Surrogate-model predictions

Ag(001) on MgSiN2(100) (β-NaFeO2 structure)
functional: estimated r²SCAN+rVV10
remark: this method failed its lab check
work of separation: 1.3 J m⁻²

hexagonal Nb5N6 (10-12) covered by orthorhombic Cr3C2 (001)
functional: estimated r²SCAN+rVV10
work of separation: 3.49 J m⁻²